ZrSiS/1L α-In<sub>2</sub>Se<sub>3</sub> (octahedral In down) junction
functional: ML-r2SCAN+rVV10
unrelaxed work of separation: 0.33 J/m²

Co(10-10)/1L phosphorene junction
functional: ML-r2SCAN+rVV10
unrelaxed work of separation: 3.82 J/m²